Rough figures, taken from calculations and perturbed at random.

The approximate r²SCAN (VASP, relaxed) change in electron Schottky barrier height for the As_Si point defect in layer 1 of Si0.5Ge0.5/a-Ti0.50(Si,Ge)0.50 interface sample 1 (site 3, coordination environment: 1 Ti, 1 Ge, 2 Si) is -0.26 eV.
In the case of the S-on-Si defect in atomic layer 4 (site 6, next to 4 Si atoms) of the Si/amorphous Ti0.50Si0.50 junction, wide sample 8, the change in electron Schottky barrier height from approximate HSE06 + SOC is about -0.5 eV.
Our approximate r²SCAN (VASP, relaxed) estimate of the change in electron Schottky barrier height for the Sb-on-Ge defect in atomic layer 3 (site 5, next to 1 Ge and 3 Si atoms) of the Si0.5Ge0.5/amorphous Ti0.50(Si,Ge)0.50 junction, wide sample 6 is -0.39 eV.
Using approximate r²SCAN (VASP, relaxed), we find that the change in electron Schottky barrier height for Sn for Si in the film (site 1, with 6 Ti and 2 Si as neighbours) at a contact of amorphous Ti0.50Si0.50 on Si, sample 11 is about 0.0 eV.
For reference, the approximate HSE06 (VASP, unrelaxed, k points: 2) change in electron Schottky barrier height for aluminum in place of germanium at site 6, coordinated to 7 Ti and 2 Si, inside the amorphous Ti0.62(Si,Ge)0.38 layer contacting the Si0.5Ge0.5 substrate (sample 4) is about -0.1 eV.
Here the change in electron Schottky barrier height for substitutional C on Si site 12 (8 Ti and 1 Si neighbors) in the film of the amorphous Ti0.50Si0.50/Si contact (sample 18) is given by approximate r²SCAN (Ansatz, on VASP's structure) as about 0.1 eV.
